Approximate values: calculated results with some random noise added.

For reference, the approximate r2SCAN meta-GGA energy of segregation to the interface from within Si$_{0.75}$Ge$_{0.25}$ for the Si/Si$_{0.75}$Ge$_{0.25}$(001) heterostructure with Pb replacing an interfacial Ge or Si atom (2D concentration of 1.66×10¹⁴ atoms per cm²) (remark: the alloy is an ordered stand-in) is 0.00 eV.
The value we adopt for the approximate r2SCAN meta-GGA energy of segregation to the interface from within AlAs of a substitutional In impurity (Al or Ga site) at the AlAs/GaAs(001) interface (2D concentration of 0.78×10¹⁴ atoms per cm²) is about 0.10 eV.
Property: segregation energy from bulk Si; system: a substitutional N impurity (Ge or Si site) at the Ge-on-Si(110) interface (2D concentration of 1.59×10¹⁴ atoms per cm²) (remark: another sort of site lies lower); approximate HSE06 hybrid DFT value: -0.16 eV.
Here the segregation energy from bulk Ge for a substitutional B impurity (Ge or Si site) at the Ge-on-Si(110) interface (2D concentration of 1.59×10¹⁴ atoms per cm²) is given by approximate r2SCAN meta-GGA as about 0.22 eV.
If you need the energy of segregation to the interface from within In$_{0.5}$Ga$_{0.5}$As for a substitutional B impurity (Ga or In site) at the In$_{0.5}$Ga$_{0.5}$As/InP(001) interface (2D concentration of 0.72×10¹⁴ atoms per cm²), approximate r2SCAN meta-GGA gives -0.23 eV.
Property: energy of segregation to the interface from within In$_{0.5}$Ga$_{0.5}$P; system: a substitutional Mn impurity (Ga or In site) at the In$_{0.5}$Ga$_{0.5}$P/GaAs(001) interface (2D concentration of 1.56×10¹⁴ atoms per cm²); approximate HSE06 hybrid DFT value: -0.1 eV.
This section concerns a substitutional Sn impurity (Al or Ga site) at the AlAs/GaAs(001) interface (2D concentration of 1.56×10¹⁴ atoms per cm²), whose energy of segregation to the interface from within GaAs in approximate HSE06 hybrid DFT is about -0.06 eV.
We consider sulfur occupying Ge or Si lattice sites at the interface of Si$_{0.5}$Ge$_{0.5}$ on (111)-oriented silicon (2D concentration of 0.65×10¹⁴ atoms per cm²) (remark: the alloy is an ordered stand-in), for which the approximate r2SCAN meta-GGA energy of segregation to the interface from within Si$_{0.5}$Ge$_{0.5}$ is about -0.2 eV.
Modelling magnesium occupying Ge or Si lattice sites at the interface of Si$_{0.5}$Ge$_{0.5}$ on (111)-oriented silicon (2D concentration of 1.95×10¹⁴ atoms per cm²) (remark: the alloy is an ordered stand-in) with approximate HSE06 hybrid DFT, one finds that the energy of segregation to the interface from within Si$_{0.5}$Ge$_{0.5}$ is about 0.0 eV.
Approximate HSE06 hybrid DFT puts the energy of segregation to the interface from within In$_{0.5}$Al$_{0.5}$P for Si in place of Al, Ga or In at the interface of In0.5Al0.5P on In0.5Ga0.5P(001) (1.55×10¹⁴ per cm²) at -0.1 eV.
The approximate r2SCAN meta-GGA energy of segregation to the interface from within Al$_{0.25}$Ga$_{0.75}$As for Fe in place of Al or Ga at the interface of Al0.25Ga0.75As on GaAs(001) (1.56×10¹⁴ per cm²) is 0.01 eV.
The approximate r2SCAN meta-GGA value of the energy of segregation to the interface from within Si$_{0.5}$Ge$_{0.5}$ for boron occupying Ge or Si lattice sites at the interface of Si$_{0.5}$Ge$_{0.5}$ on (110)-oriented silicon (2D concentration of 0.6×10¹⁴ atoms per cm²) (remark: the alloy is an ordered stand-in) is 0.11 eV.
Going by approximate HSE06 hybrid DFT, the energy of segregation to the interface from within In$_{0.5}$Ga$_{0.5}$P for a substitutional Sb impurity (As or P site) at the In$_{0.5}$Ga$_{0.5}$P/GaAs(001) interface (2D concentration of 1.56×10¹⁴ atoms per cm²) should be -0.06 eV.
Approximate r2SCAN meta-GGA puts the energy of segregation to the interface from within Si$_{0.75}$Ge$_{0.25}$ for the Si/Si$_{0.75}$Ge$_{0.25}$(001) heterostructure with B replacing an interfacial Ge or Si atom (2D concentration of 1.66×10¹⁴ atoms per cm²) (remark: the alloy is an ordered stand-in) at about 0.06 eV.
The approximate r2SCAN meta-GGA energy of segregation to the interface from within Al$_{0.5}$Ga$_{0.5}$As for H as an interstitial at the interface of Al0.5Ga0.5As on GaAs(001) (1.56×10¹⁴ per cm²) is 0.0 eV.
For a system consisting of tellurium occupying Ge or Si lattice sites at the interface of Si$_{0.5}$Ge$_{0.5}$ on (001)-oriented silicon (2D concentration of 1.69×10¹⁴ atoms per cm²) (remark: the alloy is an ordered stand-in), the approximate r2SCAN meta-GGA energy of segregation to the interface from within Si$_{0.5}$Ge$_{0.5}$ is -0.1 eV.
For a substitutional Cd impurity (Al or Ga site) at the Al$_{0.5}$Ga$_{0.5}$As/GaAs(001) interface (2D concentration of 1.56×10¹⁴ atoms per cm²), we find the approximate r2SCAN meta-GGA energy of segregation to the interface from within Al$_{0.5}$Ga$_{0.5}$As to be about -0.06 eV.
